Within ML-r2SCAN, tetragonal Al₅NiY (P4/mmm) is found to have a C66 of 65.1 GPa.
rhombohedral As₅Se₅Sm₃Sn₄Y₃ (R3m) was studied in ML-r²SCAN+rVV10, where its real dielectric function ε1(633 nm) equals 11.7.